{"compound": "amorphous Hf63Mg31Ti6 oxide", "method": "ML-r2SCAN with HSE06's shift", "remark": "a learned potential made the glass; this method failed a lab check", "predicted Tauc gap [eV]": 4.59}